Surrogate-model predictions

With ML-predicted HSE06, we obtain for B on Si's site next to Ga on Si's site in silicon (remark: shallow levels aren't counted) a thermodynamic 0/-1 level above the valence band of 0.21 eV.

Calculations on Li at a site normally held by Zr and F at a site normally held by O on neighbouring sites in monoclinic ZrO2 with surrogate HSE06 (remark: shallow levels aren't counted) yield a 0/-2 level relative to the VBM of 1.52 eV.

Calculations on S on the O sublattice paired with the H interstitial at nearest-neighbour distance in wurtzite BeO (space group P63mc) with ML-estimated HSE06 (remark: shallow levels aren't counted) yield a transition level above valence band (+3/+1) of 0.33 eV.

With ML-predicted HSE06, we obtain for an extra C atom between lattice sites with Y at a site normally held by Al as its nearest neighbour in wurtzite AlN (remark: shallow levels aren't counted) a -1/-2 thermodynamic level (from VBM) of 3.83 eV.

With ML-predicted HSE06, we obtain for tin on the indium site next to a Li_i interstitial in zinc-blende InP (space group F-43m) (remark: shallow levels aren't counted) a (+2/0) level measured from the valence band maximum of 1.32 eV.

With ML-estimated HSE06, we obtain for interstitial Co next to interstitial N in rock-salt MgO (remark: shallow levels aren't counted) a thermodynamic charge transition level (+5/+4) from the valence band of 0.11 eV.

Calculations on one Na atom in an interstitial position with one C atom in an interstitial position as its nearest neighbour in germanium with ML-predicted HSE06 (remark: shallow levels aren't counted) yield a E(+1/0) − E_VBM of 0.41 eV.

Calculations on Al substituting for C with one W atom in place of a host Si atom as its nearest neighbour in 4H-SiC with ML-HSE06 (remark: shallow levels aren't counted) yield a thermodynamic 0/-1 level above the valence band of 2.66 eV.

With ML-predicted HSE06 hybrid DFT, we obtain for interstitial vanadium neighboring Si-site Re in Hf1 O4 Si1 (space group #141) (remark: shallow levels aren't counted) a double donor level (2+/1+) above Ev of 3.67 eV.

With ML-estimated HSE06, we obtain for the Ba_Ge-P_Ge complex in rutile GeO2 (space group P42/mnm) (remark: shallow levels aren't counted) a ε(+1/0) − E_V of 1.1 eV.

Calculations on the C_B-Si_B pair in h-BN with estimated HSE06 (remark: shallow levels aren't counted) yield a +1/0 ionization level above the VBM of 3.05 eV.

Calculations on a Li_Si substitution beside substitutional arsenic on the silicon sublattice in low quartz (SiO2) with surrogate HSE06 (remark: shallow levels aren't counted) yield a E(-2/-4) − E_VBM of 6.85 eV.

With ML-predicted HSE06, we obtain for a complex of yttrium replacing an aluminum atom and zirconium substituting for lanthanum in rhombohedral LaAlO3 (remark: shallow levels aren't counted) a thermodynamic charge transition level (+2/+1) from the valence band of 0.24 eV.

Calculations on the nearest-neighbour configuration of the P_O substitutional defect and a single F interstitial in monoclinic HfO2 (space group P21/c) with estimated HSE06 (remark: shallow levels aren't counted) yield a transition level for +4/+2 relative to the VBM of 2.13 eV.

Calculations on an extra, interstitial copper atom next to an extra, interstitial lithium atom in sinoite (Si2N2O) with ML-predicted HSE06 (remark: shallow levels aren't counted) yield a transition level above valence band (+2/0) of 3.55 eV.

Calculations on Ca on Ga's site next to interstitial N in zinc-blende GaSb with ML-predicted HSE06 (remark: shallow levels aren't counted) yield a E(0/-2) − E_VBM of 0.5 eV.